ML-r2SCAN+D3 gives non-crystalline Ga16Ge84 (at.%) (remark: a learned potential made the glass) a predicted electronic gap not counting tail states of 1.41 eV.
ML-hybrid DFT (HSE06) predicts that amorphous Ge45Al32Y23 oxide (remark: a learned potential made the glass) has a predicted band gap (tail states included) of 4.93 eV.
ML-hybrid DFT (HSE06) gives non-crystalline Mg0.6Si0.4O1.001N0.266 (remark: a learned potential made the glass) a predicted band gap (tail states included) of 4.15 eV.
ML-hybrid DFT (HSE06) gives non-crystalline La0.63Si0.37O1.045N0.427 (remark: a learned potential made the glass) a predicted band gap (tail states included) of 3.95 eV.
ML-DFT (r2SCAN) gives non-crystalline (Al2O3)0.728(SiO2)0.246(La2O3)0.026 (remark: a learned potential made the glass) a predicted band gap (tail states included) of 4.18 eV.
ML-r2SCAN+D3 predicts that non-crystalline Ge13Te12S75 (at.%) (remark: a learned potential made the glass) has a predicted electronic gap not counting tail states of 1.85 eV.
ML-hybrid DFT (HSE06) predicts that non-crystalline Si0.8Sc0.2O1.453N0.298 (remark: a learned potential made the glass) has a predicted band gap (tail states included) of 4.63 eV.
ML-r2SCAN+D3 gives non-crystalline Ga7Si14Se67S12 (at.%) (remark: a learned potential made the glass) a predicted electronic gap not counting tail states of 1.67 eV.
ML-hybrid DFT (HSE06) predicts that non-crystalline Ge0.85Al0.15O1.261N0.443 (remark: a learned potential made the glass) has a predicted band gap (tail states included) of 3.65 eV.
ML-DFT (r2SCAN) predicts that non-crystalline Si0.55Mg0.45O0.979N0.381 (remark: a learned potential made the glass) has a predicted band gap (tail states included) of 3.34 eV.
ML-hybrid DFT (HSE06) predicts that amorphous As71La29 oxynitride with 37% N (remark: a learned potential made the glass) has a predicted band gap (tail states included) of 3.51 eV.
ML-r2SCAN+D3 predicts that non-crystalline Ge2Si9Se83S6 (at.%) (remark: a learned potential made the glass) has a predicted electronic gap not counting tail states of 1.76 eV.